| crystal | method | remark | conduction band offset ΔEc (positive if lower in the first layer) [eV] |
|---|---|---|---|
| junction between Ga0.8125In0.1875N and In0.0625Al0.1875Ga0.75N, coherently strained to (0001)-oriented GaN | ML-HSE06+SOC | this method failed a lab check | 0.56 |
| junction between Mg0.8125Cd0.1875S and Hg0.0625Mg0.9375S0.625Se0.375, coherently strained to (001)-oriented Hg0.3125Mg0.6875S | ML-HSE06+SOC | this method failed a lab check | -0.12 |
| junction between Hg0.5625Cd0.4375S0.625Se0.375 and ZnTe, coherently strained to (001)-oriented InP | ML-HSE06+SOC | this method failed a lab check | 1.72 |
| junction between Hg0.125Zn0.6875Cd0.1875S0.3125Se0.6875 and Ga0.4375Al0.5625As, coherently strained to (110)-oriented Ge | ML-HSE06+SOC | this method failed a lab check | 0.74 |
| junction between In0.625Ga0.375As0.875Sb0.125 and Hg0.4375Zn0.25Mg0.3125S0.3125Se0.6875, coherently strained to (001)-oriented InP | ML-HSE06+SOC | this method failed a lab check | 0.04 |
| junction between In0.125Ga0.875P0.9375Sb0.0625 and Ge, coherently strained to (001)-oriented Ge | ML-HSE06+SOC | this method failed a lab check | -0.12 |
| junction between Ga0.6875In0.3125P and Ga0.0625Al0.9375As, coherently strained to (001)-oriented GaAs | ML-HSE06+SOC | this method failed a lab check | -0.10 |
| junction between AlP0.5625As0.4375 and In0.1875Al0.5625Ga0.25As, coherently strained to (001)-oriented In0.375Al0.625As | ML-HSE06+SOC | this method failed a lab check | 0.37 |